crystal	functional	remark	Young's modulus E [GPa]
amorphous Ti89Si11 oxynitride with 45% N	ML-r2SCAN+rVV10	a learned potential made the glass	158
a-Bi0.71Sr0.23Ti0.06O1.415	ML-r2SCAN+rVV10	a learned potential made the glass	40.5
a-Zr0.47Al0.47Si0.06OxNy (N/(N+O) = 0.35)	ML-r2SCAN+rVV10	a learned potential made the glass	155
amorphous Bi49Zn39Sb12 oxide	ML-r2SCAN+rVV10	a learned potential made the glass	56
a-Mg0.96Te0.04O1.04	ML-r2SCAN+rVV10	a learned potential made the glass	120
a-Si0.78Al0.13Mg0.06La0.03OxNy (N/(N+O) = 0.3)	ML-r2SCAN+rVV10	a learned potential made the glass	124
amorphous Si54Ta21B19Ti6 oxide	ML-r2SCAN+rVV10	a learned potential made the glass	59
a-Hf₂₁.₇Lu₆.₁Zr₃Ta₃O₆₆.₂	ML-r2SCAN+rVV10	a learned potential made the glass	139
a-Y0.62Lu0.25Hf0.13O1.565	ML-r2SCAN+rVV10	a learned potential made the glass	117
amorphous Ge76Sr24 oxynitride with 13% N	ML-r2SCAN+rVV10	a learned potential made the glass	66
a-Ge9Ru39Se52	ML-r2SCAN+rVV10	a learned potential made the glass	61
a-Hf0.9Zr0.06Si0.04OxNy (N/(N+O) = 0.32)	ML-r2SCAN+rVV10	a learned potential made the glass	161
a-Si0.6Hf0.37B0.03OxNy (N/(N+O) = 0.34)	ML-r2SCAN+rVV10	a learned potential made the glass	127
amorphous Sn75Ta12Si13 oxide	ML-r2SCAN+rVV10	a learned potential made the glass	111
a-Zr0.81Ti0.11In0.08O1.96	ML-r2SCAN+rVV10	a learned potential made the glass	137
amorphous Si30Sb56Se14	ML-r2SCAN+rVV10	a learned potential made the glass	37.5
amorphous Si68Al19Zr13 oxynitride with 19% N	ML-r2SCAN+rVV10	a learned potential made the glass	107
a-Cu56P24Si20	ML-r2SCAN	a learned potential made the glass; the modulus is about 15% above a fully relaxed glass's	88
a-Pb0.79Ti0.16Si0.05O1.21	ML-r2SCAN+rVV10	a learned potential made the glass	34.5
amorphous Hf64Si29La7 oxynitride with 5% N	ML-r2SCAN+rVV10	a learned potential made the glass	117
a-Al0.61Y0.19La0.2OxNy (N/(N+O) = 0.5)	ML-r2SCAN+rVV10	a learned potential made the glass	128
a-Sn0.72Zn0.1Ga0.11Al0.07O1.81	ML-r2SCAN+rVV10	a learned potential made the glass	129
Co69Fe15Y16 amorphous alloy	ML-r2SCAN	a learned potential made the glass; the modulus is about 15% above a fully relaxed glass's	108
amorphous Nb67Zr33 oxide	ML-r2SCAN+rVV10	a learned potential made the glass	87